Surrogate-model predictions

[ML-estimated r²SCAN+rVV10] Im-3m W(110) on Pnma FeB(001): work of separation = 5.09 J/m^2
[ML-estimated r²SCAN+rVV10] CuAl2 (110) (I4/mcm)/CdS (0001)A (P6_3mc) (remark: this method failed a lab check: work of separation): work of separation = 1.34 J/m^2
[ML-estimated r²SCAN+rVV10] Co (100) (Fm-3m)/Al (110) (Fm-3m): work of separation = 3.9 J/m^2
[ML-estimated r²SCAN+rVV10] ZrO2 (111) (Fm-3m)/CaIr2P2 (0001) (P3_221): work of separation = 1.1 J/m^2
[ML-estimated r²SCAN+rVV10] W2B (001) (I4/mcm)/CaSnO3 (010) (Pnma) (remark: this method failed a lab check: work of separation): work of separation = 3.91 J/m^2
[ML-estimated r²SCAN+rVV10] HfSi (210) (Pnma)/Al (111) (Fm-3m): work of separation = 2.17 J/m^2
[ML-estimated r²SCAN+rVV10] Ir (001) bonded to PtCoO2 (11−20) (remark: this method has passed no lab check, and failed one on pairs that react): work of separation = 3.06 J/m^2
[ML-estimated r²SCAN+rVV10] HfH2 (101) (I4/mmm)/Ti3AlN (100) (Pm-3m): work of separation = 2.73 J/m^2
[ML-estimated r²SCAN+rVV10] R3m CsGeI3(11-20) on Pnma BaI2(101): work of separation = 0.26 J/m^2
[ML-estimated r²SCAN+rVV10] Zr (0001) bonded to V-terminated SrVO3 (001) (remark: this method has passed no lab check, and failed one on pairs that react): work of separation = 3.63 J/m^2
[ML-estimated r²SCAN+rVV10] Sn (100) bonded to Si-terminated Mo3Si (110) (remark: this method has passed no lab check, and failed one on pairs that react): work of separation = 1.48 J/m^2
[ML-estimated r²SCAN+rVV10] TiW (111) (Fd-3m) [bcc (111)]/Ge (111) (Fd-3m) (remark: this method failed a lab check: work of separation): work of separation = 3.81 J/m^2
[ML-estimated r²SCAN+rVV10] BaO2 (001) (I4/mmm)/La3TaO7 (100) (Cmcm): work of separation = 0.7 J/m^2
[ML-estimated r²SCAN+rVV10] Ir (001) bonded to SrF2 (110) (remark: this method failed a lab check: a work of adhesion's change between two substrates): work of separation = 0.58 J/m^2
[ML-estimated r²SCAN+rVV10] NbIr (110) (P4/mmm)/V6Si5 (010) (Ibam): work of separation = 4.86 J/m^2
[ML-estimated r²SCAN+rVV10] SiS2 (010) (Ibam)/BaZnF4 (010) (Cmc2_1): work of separation = 0.2 J/m^2
[ML-estimated r²SCAN+rVV10] SmRh (110) (Pm-3m)/LaLuO3 (100) (Pnma) (remark: this method failed a lab check: work of separation): work of separation = 1.77 J/m^2
[ML-estimated r²SCAN+rVV10] TaIr3 (100) (Pm-3m)/TiSi (110) (Pnma): work of separation = 4.66 J/m^2
[ML-estimated r²SCAN+rVV10] Cu2CdGeTe4 (001) (I-42m)/Sr3Ti2O7 (001) (I4/mmm): work of separation = 0.58 J/m^2
[ML-estimated r²SCAN+rVV10] Im-3m Mo(111) on Pm-3m ScPt(110): work of separation = 3.21 J/m^2
[ML-estimated r²SCAN+rVV10] Cu2SiS3 (010) (Cc)/Sr3BiN (110) (Pm-3m): work of separation = 1.17 J/m^2
[ML-estimated r²SCAN+rVV10] BN (110) (F-43m)/CoSb3 (110) (Im-3): work of separation = 0.9 J/m^2
[ML-estimated r²SCAN+rVV10] I4/mcm Zr2Si(001) on Fm-3m Co2MnAl(110): work of separation = 3.76 J/m^2
[ML-estimated r²SCAN+rVV10] ScSi (111) (Cmcm)/Ag2ZnSnS4 (103) (I-42m) (remark: this method failed a lab check: work of separation): work of separation = 1.73 J/m^2
[ML-estimated r²SCAN+rVV10] Fe (110) (Im-3m)/PtSn (10-11) (P6_3/mmc): work of separation = 3.21 J/m^2
[ML-estimated r²SCAN+rVV10] Ti2AlN (0001) (P6_3/mmc)/OsP2 (010) (Pnnm) (remark: this method failed a lab check: work of separation): work of separation = 5.64 J/m^2
[ML-estimated r²SCAN+rVV10] HoTl (111) (Pm-3m)/Na2HgO2 (110) (I4/mmm) (remark: this method failed a lab check: work of separation): work of separation = 1.72 J/m^2
[ML-estimated r²SCAN+rVV10] CuPd (110) bonded to Na2O (111) (remark: this method failed a lab check: a work of adhesion's change between two substrates): work of separation = 0.7 J/m^2
[ML-estimated r²SCAN+rVV10] Fm-3m HfB12(110) on P-3m1 TiS2(0001) (remark: this method failed a lab check: work of separation): work of separation = 1.75 J/m^2
[ML-estimated r²SCAN+rVV10] Fm-3m NiSi2(111) on Pm-3m RuAl(100): work of separation = 5.41 J/m^2
[ML-estimated r²SCAN+rVV10] BP (100) (F-43m)/ThSe2 (100) (Pnma): work of separation = 1.75 J/m^2
[ML-estimated r²SCAN+rVV10] VP (10-10) (P6_3/mmc)/SrMg (110) (Pm-3m): work of separation = 1.94 J/m^2